Machine-learning estimates for real and hypothetical materials

- monoclinic Na2Cu2ZrS4 (space group No. 12): ML-DFT (r2SCAN) effective mass of holes 0.78 m₀
- a-Al2O3 with an As3Pt overlayer: ML-DFT (r2SCAN) (remark: a learned potential made the glass) work of separation W_sep without relaxation 0.52 J/m²
- Pnma ZrPtGe(100) on Fm-3m NaF(100), fit 2: ML-r²SCAN+rVV10 (remark: this method failed a lab check) work of separation W_sep 0.91 J/m²
- Ti3Ga on top of c-BN (110): ML-r²SCAN with HSE06 band edges (remark: this method failed a lab check) n-SBH 3.33 eV
- hexagonal BaNb2Au2Se4S8 (space group No. 194): ML-DFT (r2SCAN) effective mass of electrons 0.80 m₀
- orthorhombic KUOS2 (space group No. 18): ML-r²SCAN, quasi-harmonic to first order direction-averaged linear expansion coefficient α_L(300 K) computed with the r2SCAN functional 17.0 10⁻⁶/K
- rhombohedral CaMn2(PO4)2 (space group No. 148): ML-r²SCAN+U bulk modulus 95 GPa
- cubic Hf3GeO8 (space group No. 215), platinum-on-hafnium substitution (Pt_Hf): ML-hybrid DFT (HSE06) (remark: further charges may be stable) (0/+1) defect level above the top of the valence band 0.83 eV